Calculated results with some random noise added

[approximate HSE06] monoclinic ZrO2, first-neighbour pair formed by a single Ge atom replacing Zr and Sc at a site normally held by Zr: association energy for Ge_Zr(0) + Sc_Zr(0) → Ge_Zr–Sc_Zr(0) = 1.05 eV